Machine-learning estimates, not calculations

Within estimated DFT-r2SCAN, interstitial Ti (Ti_i) diffusion in SiC (silicon carbide) (P6_3mc, No. 186) (4H, net charge 0) is found to have a migration barrier of 2.64 eV.